Surrogate-model predictions

TaRu (101) grown on Ba2ZnN2 (001)
functional: surrogate r2SCAN+rVV10
remark: this method failed a lab check: work of separation
work of separation: 2.33 J/m²

palladium (001) bonded to zirconium nitride (001)
functional: surrogate r2SCAN+rVV10
remark: this method has passed no lab check, and failed one on pairs that react
work of separation: 3.55 J/m²